{"formula": "monoclinic V2O5(001) with a cubic LiF(100) overlayer", "xc": "ML-r2SCAN+rVV10", "interfacial dipole energy [eV]": -0.35}
{"formula": "trigonal SrZn2P2(10-11) with a tetragonal Ag2ZnSnS4(110) overlayer", "xc": "ML-r2SCAN+rVV10", "interfacial dipole energy [eV]": 1.23}
{"formula": "orthorhombic Pb3O4(110) with a cubic NaBr(100) overlayer", "xc": "ML-r2SCAN+rVV10", "interfacial dipole energy [eV]": 0.39}
{"formula": "P-3m1 PdTe2(0001) on P-3m1 HfSe2(0001)", "xc": "ML-r2SCAN+rVV10", "interfacial dipole energy [eV]": -0.22}
{"formula": "R-3m BaTiF6(11-20) on P-4m2 InGaP2(100) [zincblende (110)]", "xc": "ML-r2SCAN+rVV10", "interfacial dipole energy [eV]": -0.65}
{"formula": "cubic InP(110) with a trigonal BeF2(10-10) overlayer", "xc": "ML-r2SCAN+rVV10", "interfacial dipole energy [eV]": 0.99}
{"formula": "tetragonal AgInS2(103) with a tetragonal Zr5Te4(110) overlayer, fit 2", "xc": "ML-r2SCAN+rVV10", "interfacial dipole energy [eV]": -1.61}
{"formula": "hexagonal BN(0001) with a cubic MnSe(100) overlayer", "xc": "ML-r2SCAN+rVV10", "interfacial dipole energy [eV]": 0.35}
{"formula": "C2/m MgV2O6(001) on P63mc CdSe(11-20)", "xc": "ML-r2SCAN+rVV10", "interfacial dipole energy [eV]": -0.25}
{"formula": "tetragonal CuGaTe2(110) with a SiO2(100) (P4_12_12) overlayer", "xc": "ML-r2SCAN+rVV10", "interfacial dipole energy [eV]": 1.76}
{"formula": "rhombohedral TeO3(10-11) with a trigonal HfS2(0001) overlayer", "xc": "ML-r2SCAN+rVV10", "interfacial dipole energy [eV]": -1.40}
{"formula": "rhombohedral AlF3(01-12) with an orthorhombic Ta5B6(010) overlayer", "xc": "ML-r2SCAN+rVV10", "interfacial dipole energy [eV]": -0.97}